A fitted model's guesses (not calculations):

Sr<sub>3</sub>Ga<sub>3</sub>Ge<sub>2</sub>SbO<sub>14</sub> (space group #150) by ML-r2SCAN -> universal anisotropy index A^U 0.198
Ti<sub>10</sub>Si<sub>7</sub> (titanium silicide) (space group #3) by ML-r2SCAN -> universal anisotropy index A^U 0.086
LuCo2 (space group P1) by ML-r2SCAN -> universal anisotropy index A^U 0.64
Mn7Si7NiB8P (space group P21/m) by ML-r2SCAN -> universal anisotropy index A^U 0.197
Ge<sub>2</sub>FeF<sub>8</sub> (space group #2) by ML-r2SCAN+U+rVV10 -> universal anisotropy index A^U 4.2
Ti<sub>3</sub>Mn<sub>3</sub>Pd<sub>2</sub>Ru<sub>2</sub>Pt<sub>2</sub> (space group #8) by ML-r2SCAN -> universal anisotropy index A^U 0.57
AgZnSn<sub>2</sub>As<sub>4</sub> (silver zinc tin arsenide) (space group #82) by ML-r2SCAN -> universal anisotropy index A^U 1.31
RbW<sub>3</sub>Te<sub>3</sub> (rubidium tungsten telluride) (space group #176) by ML-r2SCAN+rVV10 -> universal anisotropy index A^U 3.2
Nb<sub>2</sub>AlCrO<sub>8</sub> (niobium aluminum chromium oxide) (space group #8) by ML-r2SCAN+U -> universal anisotropy index A^U 0.74
Mg-La-Ir compound Mg<sub>4</sub>LaIr<sub>2</sub> (space group #166) by ML-r2SCAN -> universal anisotropy index A^U 0.61
Ta-Cu compound TaCu<sub>5</sub> (space group #189) by ML-r2SCAN -> universal anisotropy index A^U 0.56
EuCuIn (space group P-62m) by ML-r2SCAN -> universal anisotropy index A^U 0.99
Mg2ScPt (space group F-43m) by ML-r2SCAN -> universal anisotropy index A^U 2.03
Sr<sub>2</sub>LaSbO<sub>6</sub> (space group #6) by ML-r2SCAN -> universal anisotropy index A^U 0.223
Si<sub>3</sub>Se<sub>5</sub>S (space group #84) by ML-r2SCAN -> universal anisotropy index A^U 4.6
Ti2Co3CuAl2 (space group P42/mnm) by ML-r2SCAN -> universal anisotropy index A^U 0.33
CdBeO<sub>2</sub> (cadmium beryllium oxide) (space group #33) by ML-r2SCAN -> universal anisotropy index A^U 0.180
Y5Ge3 (space group I4/mcm) by ML-r2SCAN -> universal anisotropy index A^U 0.47
La<sub>2</sub>ScAlC (lanthanum scandium aluminum carbide) (space group #123) by ML-r2SCAN -> universal anisotropy index A^U 0.169
LaAlNb2O8 (space group P-3m1) by ML-r2SCAN -> universal anisotropy index A^U 2.03
Ga<sub>2</sub>SiP (space group #61) by ML-r2SCAN -> universal anisotropy index A^U 0.267
CaBeS<sub>2</sub> (calcium beryllium sulfide) (space group #26) by ML-r2SCAN -> universal anisotropy index A^U 0.70
Cs2MgMn(CN)6 (space group Fm-3m) by ML-r2SCAN -> universal anisotropy index A^U 5.0
Ca2Mg2Zn (space group R-3m) by ML-r2SCAN -> universal anisotropy index A^U 2.13
As<sub>2</sub>NiInO<sub>6</sub> (space group #7) by ML-r2SCAN+U -> universal anisotropy index A^U 0.87
MnSrAg2Sb2 (space group P-3m1) by ML-r2SCAN+rVV10 -> universal anisotropy index A^U 1.40
MgGaAgIn (space group F-43m) by ML-r2SCAN -> universal anisotropy index A^U 5.2
La<sub>3</sub>Zr<sub>5</sub>SiMoN<sub>3</sub> (space group #63) by ML-r2SCAN -> universal anisotropy index A^U 0.214
CaZrBi (space group P4/nmm) by ML-r2SCAN -> universal anisotropy index A^U 0.41
Ni<sub>2</sub>CuTe<sub>2</sub>F<sub>2</sub> (space group #115) by ML-r2SCAN+rVV10 -> universal anisotropy index A^U 3.0
SrCaAlGe (space group Amm2) by ML-r2SCAN -> universal anisotropy index A^U 0.280
La14Y7Pd3PbAu7 (space group P4/n) by ML-r2SCAN -> universal anisotropy index A^U 0.269